Estimated by a model fitted to DFT

Calculations on the trigonal La$_2$O$_3$(0001)/tetragonal PbTiO$_3$(100) interface with ML-estimated r2SCAN+rVV10 yield a work of separation of 1.57 J/m2. With ML-estimated r2SCAN+rVV10, we obtain for the Rh(111)/KCl(100) interface (remark: this method failed a lab check: work of separation) a work of separation of 0.52 J/m2. Calculations on the Ni$_2$B(110)/SnO$_2$(110) interface with ML-estimated r2SCAN+rVV10 (remark: this method failed a lab check: work of separation) yield a work of separation of 2.04 J/m2. Calculations on the SrAg$_5$(11$\bar{2}$1)/HfSi(210) interface with ML-estimated r2SCAN+rVV10 yield a work of separation of 1.92 J/m2. With ML-estimated r2SCAN+rVV10, we obtain for the Dy(10$\bar{1}$0)/Gd$_3$GaO$_6$(110) interface (remark: this method failed a lab check: work of separation) a work of separation of 1.98 J/m2. Calculations on the PbSe(100)/YNiSb(100) interface with ML-estimated r2SCAN+rVV10 yield a work of separation of 1.68 J/m2. With ML-estimated r2SCAN+rVV10, we obtain for the WB(001)/MgAu(111) interface a work of separation of 2.4 J/m2. With ML-estimated r2SCAN+rVV10, we obtain for the Re(0001)/RbNdO$_2$(0001) interface (remark: this method failed a lab check: work of separation) a work of separation of 0.53 J/m2. With ML-estimated r2SCAN+rVV10, we obtain for the TaNi$_2$(110)/ScB$_2$(10$\bar{1}$1) interface a work of separation of 3.99 J/m2. With ML-estimated r2SCAN+rVV10, we obtain for the Mo(110)/Cu$_2$HgSiTe$_4$(001) interface (remark: this method failed a lab check: work of separation) a work of separation of 2.54 J/m2. With ML-estimated r2SCAN+rVV10, we obtain for the Fe$_3$Al(100)/Sr$_2$ZnN$_2$(001) interface (remark: this method failed a lab check: work of separation) a work of separation of 2.34 J/m2. With ML-estimated r2SCAN+rVV10, we obtain for the Nb$_3$Sn(110)/Cu$_2$SnTe$_3$(010) interface a work of separation of 2.56 J/m2. With ML-estimated r2SCAN+rVV10, we obtain for Fm-3m Al(100) on C2/m In2Ge2O7(110) (remark: this method failed a lab check: work of separation) a work of separation of 1.86 J/m2. With ML-estimated r2SCAN+rVV10, we obtain for the IrO$_2$(110)/V$_2$B$_3$(010) interface a work of separation of 4.51 J/m2. With ML-estimated r2SCAN+rVV10, we obtain for the Nb(100)/RuO$_2$(100) interface a work of separation of 5.51 J/m2. With ML-estimated r2SCAN+rVV10, we obtain for the RbN$_3$(112)/SrS$_2$(112) interface a work of separation of 0.9 J/m2. Calculations on Y(0001) on C(001) (diamond structure) with ML-estimated r2SCAN+rVV10 (remark: this method failed its lab check) yield a work of separation of 4.32 J/m2. With ML-estimated r2SCAN+rVV10, we obtain for the Mn$_2$Au(110)/Ag(100) interface a work of separation of 2.09 J/m2. Calculations on Ta$_2$O$_5$(111) (B-type pentoxide type) covered by CuZn(110) with ML-estimated r2SCAN+rVV10 (remark: this method failed a lab check: a work of adhesion's change between two substrates) yield a work of separation of 0.66 J/m2. With ML-estimated r2SCAN+rVV10, we obtain for the V$_6$Si$_5$(110)/TiW(100) [bcc (100)] interface a work of separation of 4.53 J/m2. With ML-estimated r2SCAN+rVV10, we obtain for the Li$_3$As(0001)/CaF$_2$(111) interface a work of separation of 0.56 J/m2. Calculations on the CuS(0001)/MgPd(111) interface with ML-estimated r2SCAN+rVV10 yield a work of separation of 1.99 J/m2. Calculations on P4/mbm V3B2(100) on Pnma ZrPtGe(101) with ML-estimated r2SCAN+rVV10 yield a work of separation of 4.16 J/m2. Calculations on the YGe(001)/SrIn$_2$P$_2$(0001) interface with ML-estimated r2SCAN+rVV10 (remark: this method failed a lab check: work of separation) yield a work of separation of 1.62 J/m2.